These calculated values have been blurred a little, so none is exact

{"formula": "GeO2", "sg": "P42/mnm", "case": "F migration by the vacancy mechanism, rutile, on O's site, paired with a vacancy of O, charge +3", "xc": "approximate r²SCAN", "remark": "The guest and the vacancy have formal charges of one sign, so they may repel, and be kept together only by the definition", "ΔEm ([0 0 1] direction) [eV]": 1.72}
{"formula": "orthorhombic Si2N2O", "sg": "Cmc21", "case": "titanium interstitial migration, doubly positive, unpaired electrons: 2", "xc": "approximate HSE", "ΔEm ([0 0 1] direction) [eV]": 0.88}
{"formula": "BN", "sg": "F-43m", "case": "Pd migration by the interstitial mechanism, zinc-blende, charge 0", "xc": "approximate r²SCAN", "migration barrier in all three dimensions [eV]": 2.72}